compound, symmetry, theory, remark, result
Cr₃Hf on top of a-Al₂O₃, -, ML-DFT (r2SCAN), a learned potential made the glass, rigid work of separation 3.1 J m⁻²
Au₂Co₃MnSeZr₃, P4/mmm, ML-DFT (r2SCAN), -, bulk elastic modulus 129 GPa